ZnSeO₃ (C2, No. 5) | ML-r2SCAN | hole mass: 3.7 m_0
1L-phosphorene on a 1T-TaS₂ electrode | ML-r²SCAN+rVV10 | unrelaxed work of adhesion: 0.31 J m-2
non-crystalline Si₀.₇Mg₀.₃OxNy (N/(N+O) = 0.5) | ML-r²SCAN+rVV10 (remark: a learned potential made the glass) | energy of formation: -1.99 eV per atom
LaCu₁₈Sc₁₇O₃₆ (R3m, No. 160) | ML-HSE06 | estimated bandgap energy: 3.59 eV
PdY on top of a-HfO₂ | ML-r2SCAN (remark: a learned potential made the glass; this method failed a lab check) | WF_eff: 3.39 eV
Ca₈Ir₂Sn (C2, No. 5) | ML-r2SCAN | ΔH_f: -0.37 eV per atom
ScGa/SiGe(110) | ML-r2SCAN | interfacial energy per unit area (γ_int): -0.12 J m-2
cubic SrCl₂(110)/orthorhombic BaTiO₃(100) interface, fit 2 | ML-r²SCAN+rVV10 (remark: this method failed a lab check) | W_sep: 0.74 J m-2
P-3m1 SrZn2As2(10-11) on C2/m Al2O3(100) | ML-r²SCAN+rVV10 with HSE06 band edges | valence band offset (SrZn₂As₂ relative to Al₂O₃): 4.33 eV
LiGa3Ge (P4/mmm), (113) surface | ML-r2SCAN | surface energy: 0.54 J m-2
CrRh₃O₆ (P2₁/c, No. 14) | ML-r²SCAN+U | bulk modulus: 249 GPa
LaGa₂Ge₂ (P2₁/c, No. 14), (302̄) facet | an ML model of the study of adsorption in HSE06+D4 (starting from r²SCAN+rVV10's structures) | H* adsorption energy ΔE_ads (hybrid DFT, HSE06+D4): -0.23 eV
non-crystalline Ge₀.₉₄Ti₀.₀₆O₂ | ML-r2SCAN (remark: a learned potential made the glass) | low-frequency dielectric constant: 5.87
HgSnS₃ (Pnma, No. 62), Li incorporated on the Hg sublattice (Li_Hg), in the growth environment that most promotes this defect | ML-r²SCAN+rVV10 with HSE06 band edges (remark: further charges may be stable) | defect formation energy E^f for a mid-gap Fermi level: 0.55 eV
InO(OH) (P2₁/m, No. 11) | ML-HSE06 | estimated bandgap energy: 3.64 eV
Ca₅Ge₃/diamond(110) | ML-r²SCAN with HSE06 band edges (remark: this method failed a lab check) | barrier height Φ_Bn: 4.01 eV